Estimates, from a fitted model

# ML-estimated band gap [electron volts]; ML-estimated Debye temperature [kelvin]; ML-estimated bulk modulus [GPa]; ML-estimated heat of formation [eV per atom]; ML-estimated average atomic volume [Å³]
cubic Si0.98B0.02 (Fd-3m) | 1.0 615 97 -0.03 19.85
As2O9Te2 | 3.9 327 47.9 -1.29 13.94
NaP3Se12Zr2 | 1.6 178 21.3 -0.73 26.7
Na2Sr2B4S9 | 3.3 274 28.2 -1.17 21.6
F2Ni2S3Ti | 1.2 370 68 -1.53 15.05
BrSbTe | 1.4 148 22.9 -0.33 31.8
CsZrWO6 (cesium zirconium tungsten oxide) | 3.6 332 88 -2.80 16.23
MnO6SbY | 2.3 511 160 -2.44 12.05
CsGdMn0.99Cd0.01Se3 | 2.2 169 27.4 -1.61 31.1
cubic K2CsYI6 (potassium cesium yttrium iodide) (Fm-3m) | 3.8 109 10.7 -1.70 46.9
Li6PSe5Cl | 2.9 251 29.8 -1.19 20.6
I3Sb2Zn4 | 2.1 172 27.7 -0.46 30.4
RbAlCuTe3 (rubidium aluminum copper telluride) | 1.1 165 21.9 -0.68 31.8
Zn0.07Mn2.93O4 (zinc manganese oxide) | 2.1 490 167 -2.04 10.83
As3K2O17P4 | 4.5 421 40.1 -2.12 13.30
Ba3B0.85Mn0.15CNCl2 | 1.9 206 37.6 -1.53 25.0
AgSc0.24Y2.76SiS7 | 2.6 315 71 -1.72 20.4
NiW0.36S0.64O4 | 3.4 446 90 -1.61 11.25
CsHo2Ag3Se5 | 1.8 191 45.0 -1.25 26.1
rubidium hexabromoplatinate | 1.8 124 13.9 -1.19 31.6
La5Cu6.33S6.3Se0.7O4 | 2.3 309 85 -1.99 17.50
Cu3S3Sc | 1.1 324 84 -0.96 16.47
Ge0.35Pb0.65Se | 0.44 174 45.8 -0.42 27.1
rhombohedral RbCeO1.4Se0.6 (R-3m) | 2.6 257 57 -2.80 23.2
In15GaAg4S26 | 1.9 232 59 -0.68 23.0
La1.92MnAl0.08NiO6 | 1.5 416 159 -2.82 11.55
BaSrZnSO6 | 5.6 373 83 -2.55 13.63
CoF2O6Se2 | 3.5 274 29.8 -1.11 13.87
BaH2LiNdO2 | 3.3 364 65 -2.06 13.88
Er0.94Fe0.06Cl3 (erbium iron chloride) | 4.0 189 22.2 -2.49 28.8
Ba2Bi4H2O9 | 2.9 213 39.9 -1.67 16.41
Fe2In6MnPbSe13 | 1.2 187 39.0 -0.59 26.4